Estimated by a model fitted to DFT

Compound, Functional, Remark, Ideal work of separation [J m⁻²]
cubic Cu3TaSe4 (100) grown on monoclinic Al2O3 (100), ML-r²SCAN+rVV10, -, 0.5
cubic TiRu (110) grown on rhombohedral ZnPdF6 (01-12), ML-r²SCAN+rVV10, this method failed a lab check: work of separation, 5
fcc Rh (100) grown on CaCu5-type ThIr5 (0001), ML-r²SCAN+rVV10, -, 5.3
Ni (111)–Li-terminated LiAlO2 (101) interface, ML-r²SCAN+rVV10, this method failed a lab check: a work of adhesion's change between two substrates, 0.8